Machine-learning estimates, not calculations

At the ML-DFT (r2SCAN) level, interstitial tin diffusion in SiC (space group No. 216) (3C, charge state 0) shows a migration barrier of 2.25 eV.

According to ML-predicted DFT (r2SCAN), interstitial antimony diffusion in YOF (space group No. 166) (rhombohedral, charge state +3) has a migration barrier of 2.04 eV.

At the surrogate hybrid DFT (HSE06) level, Re migration by the vacancy mechanism in GaAs (space group F-43m) (zinc-blende, on Ga's site, paired with a vacancy of Ga, charge +1) shows a migration barrier of 2.37 eV.

According to ML-estimated hybrid DFT (HSE06), interstitial gallium diffusion in zinc telluride ZnTe (charge state +1) has a migration barrier of 1.01 eV.

According to ML-DFT (r2SCAN), vacancy-mediated iodine diffusion on the oxygen sublattice in zirconium oxide ZrO2 (space group No. 137) (tetragonal, charge state +3) has a migration barrier of 2.21 eV.

At the ML-predicted DFT (r2SCAN) level, interstitial iron diffusion in zinc oxide ZnO (charge state +2) shows a migration barrier of 0.74 eV.

According to ML-hybrid DFT (HSE06), In migration by the interstitial mechanism in Si3N4 (space group P63/m) (β-phase, charge +3) has a migration barrier of 0.19 eV.

According to ML-predicted DFT (r2SCAN), vacancy-mediated iodine diffusion on the tellurium sublattice in cadmium telluride CdTe (charge state +2) has a migration barrier of 1.46 eV.

According to estimated DFT (r2SCAN), Ag migration by the interstitial mechanism in Si2N2O (space group Cmc21) (orthorhombic, charge -1) has a migration barrier of 0.44 eV.

At the estimated DFT (r2SCAN) level, vacancy-mediated sulfur diffusion on the oxygen sublattice in scandium oxide Sc2O3 (space group No. 206) (bixbyite, charge state +2) shows a migration barrier of 1.9 eV.

According to ML-predicted DFT (r2SCAN), Se migration by the vacancy mechanism in GeO2 (space group P42/mnm) (rutile, on O's site, paired with a vacancy of O, charge 0) has a migration barrier of 3.56 eV.

According to ML-predicted DFT (r2SCAN), interstitial bromine diffusion in magnesium oxide MgO (charge state +3) has a migration barrier of 2.15 eV.